crystalline Zr$_{3}$TaN$_{4}$ gate electrode on amorphous zirconia; ML-DFT-r2SCAN (remark: a learned potential made the glass); work per unit area to separate the interface without relaxation: 1.98 J/m2
InGaAs (In content 25%)/InAlP (In content 87.5%) heterojunction grown on InAs(110); ML-HSE06 with spin–orbit coupling (remark: this method failed a lab check); CBO (In$_{0.875}$Al$_{0.125}$P relative to In$_{0.25}$Ga$_{0.75}$As): 0.52 eV